# Properties predicted by machine learning for materials that may not exist (not first-principles results)

c-BN(001)–TaPd₃ interface / ML-r2SCAN / interfacial energy per unit area (γ_int) 4.21 J m-2
Li₄YMgN₃(201) (C222) / ML-r2SCAN / ionisation energy 2.91 eV